crystal; method; valence offset (film less substrate) [eV]
ZrCoBi(110) covered by NbRuSb(110); ML-r2SCAN+rVV10 with HSE06 band edges; 0.28
Mg4Ta2O9(0001) covered by ScAlN2(010) [wurtzite (10-10)]; ML-r2SCAN+rVV10 with HSE06 band edges; 2.99